{"compound": "Fe-Ti-B-Si metallic glass (33 at.% Ti, 28 at.% B and 4 at.% Si, balance Fe)", "method": "ML-r2SCAN", "remark": "a learned potential made the glass", "density [g/cm³]": 5.75}
{"compound": "crystalline HfLu/a-Al₂O₃, with 4.5 interfacial O atoms per nm²", "method": "ML-r2SCAN", "remark": "a learned potential made the glass", "unrelaxed work of separation [J/m²]": 3.68}
{"compound": "CdS0.625Te0.375/AlSb on InAs(001)", "method": "ML-HSE06+SOC", "remark": "this method failed a lab check", "hole barrier from the first layer into the second [eV]": -0.88}
{"compound": "orthorhombic TmCoGe₂", "space_group": "Cmcm, #63", "method": "ML-r2SCAN", "bulk modulus [GPa]": 119}
{"compound": "monoclinic indium telluride chloride (InTeCl)", "space_group": "P2₁/c, #14", "system": "(100) facet", "method": "ML-r²SCAN+rVV10", "ionization potential [eV]": 6.67}
{"compound": "a-Hf₀.₈Nb₀.₂O₂.₁/ML tungsten diselenide stack", "method": "ML-r²SCAN with hybrid band edges", "remark": "a learned potential made the glass; this method failed a lab check", "electron barrier [eV]": 0.73}
{"compound": "silver(100)/ML lead iodide contact", "method": "ML-r²SCAN+rVV10", "unrelaxed work of separation [J/m²]": 0.40}
{"compound": "monoclinic Pd₂GeS₆", "space_group": "C2/m, #12", "method": "ML-r²SCAN+rVV10", "shear modulus [GPa]": 25.8}
{"compound": "tetragonal BiW₂O₇", "space_group": "I4/mmm, #139", "system": "(001) facet", "method": "ML-r2SCAN", "surface energy [J/m²]": 0.40}
{"compound": "ZrPt9Ga2", "space_group": "P4/mmm", "method": "ML-PBEsol", "shear modulus [GPa]": 87}
{"compound": "two-layer SrTeO₃", "method": "ML-r²SCAN+rVV10", "remark": "this method failed a lab check", "work of separation [J/m²]": 0.360}
{"compound": "CoF2", "space_group": "Fm-3m", "system": "(331) surface, from the bulk band edges", "method": "ML-r²SCAN+U", "ionization potential [eV]": 7.18}
{"compound": "NiBa2Bi6", "space_group": "Cm", "method": "ML-r2SCAN", "bulk modulus [GPa]": 34.0}
{"compound": "gallium nitride (0001̄) covered by V₃Sn", "method": "ML-r²SCAN with HSE06 band edges", "remark": "this method failed a lab check", "electron barrier [eV]": 0.83}
{"compound": "Al₀.₆₂₅Ga₀.₃₇₅As₀.₁₂₅P₀.₈₇₅/InGaP (In content 25%) heterostructure on In₀.₁₂₅Ga₀.₈₇₅As(001)", "method": "ML-HSE06+SOC", "remark": "this method failed a lab check", "hole barrier from the first layer into the second [eV]": -0.22}
{"compound": "monolayer PdS2 on Sb(01-12)", "method": "ML-r²SCAN+rVV10 with HSE06 band edges", "remark": "this method failed a lab check", "electron barrier [eV]": 0.48}
{"compound": "crystalline MoCaN₂/a-SiO₂", "method": "ML-r2SCAN", "remark": "a learned potential made the glass; this method failed a lab check", "effective work function [eV]": 3.18}
{"compound": "a-Se-Fe-As (40 at.% Fe and 6 at.% As, balance Se)", "method": "ML-r²SCAN with HSE06's shift", "remark": "a learned potential made the glass; this method failed a lab check", "predicted Tauc gap [eV]": 1.81}
{"compound": "monoclinic Lu₂GaAlO₆", "space_group": "P2₁/c, #14", "method": "ML-HSE06", "static dielectric constant": 17.1}
{"compound": "rhombohedral Bi₂Te₂S", "space_group": "R3m, #160", "system": "(112̄0) facet", "method": "ML-r²SCAN+rVV10", "surface energy [J/m²]": 0.55}
{"compound": "trigonal RbGaZrCl₆", "space_group": "P3̄1c, #163", "method": "ML-r²SCAN+rVV10", "formation energy [eV per atom]": -1.93}
{"compound": "monoclinic Hg₁₆Te₉Se₃S₄", "space_group": "C2/m, #12", "method": "ML-r2SCAN", "plasma frequency [eV]": 0.53}
{"compound": "amorphous Al64Hf22Ta14 oxide", "method": "ML-r²SCAN with HSE06's shift", "remark": "a learned potential made the glass; this method failed a lab check", "predicted Tauc gap [eV]": 5.14}
{"compound": "cubic CaAgSb", "space_group": "F4̄3m, #216", "system": "(100) facet", "method": "ML-r2SCAN", "ionization potential [eV]": 3.64}